Estimated by a model fitted to DFT

ML-predicted r²SCAN+rVV10 gives the BaWO<sub>4</sub>(101) (scheelite structure)/Re(0001) interface (remark: this method failed a lab check: a work of adhesion's change between two substrates) a work of separation of 0.6 J/m².
ML-predicted r²SCAN+rVV10 gives TiS<sub>2</sub>(0001) (P-3m1) on top of AlO<sub>2</sub>H(100) (Pnma) a work of separation of 0.29 J/m².
ML-predicted r²SCAN+rVV10 predicts that Ti<sub>3</sub>Al(10-10) (P6<sub>3</sub>/mmc) on top of ThN(100) (Fm-3m) has a work of separation of 2.57 J/m².
ML-predicted r²SCAN+rVV10 gives Y<sub>2</sub>C(10-14) (R-3m) on top of K<sub>2</sub>PtS<sub>2</sub>(001) (Immm) (remark: this method failed a lab check: work of separation) a work of separation of 0.81 J/m².
ML-predicted r²SCAN+rVV10 gives KBr(100) (Fm-3m) on top of PdS(001) (P4<sub>2</sub>/m) a work of separation of 0.46 J/m².
ML-predicted r²SCAN+rVV10 predicts that HoHg(110) (Pm-3m) on top of CuBSe<sub>2</sub>(103) (I-42d) (remark: this method failed a lab check: work of separation) has a work of separation of 1.98 J/m².
ML-predicted r²SCAN+rVV10 predicts that BaNbO<sub>3</sub>(100) (Pm-3m) on top of WC(11-20) (P-6m2) has a work of separation of 2.88 J/m².
ML-predicted r²SCAN+rVV10 gives TiC(100) (Fm-3m) on top of TiNiSn(110) (F-43m) (remark: this method failed a lab check: work of separation) a work of separation of 2.55 J/m².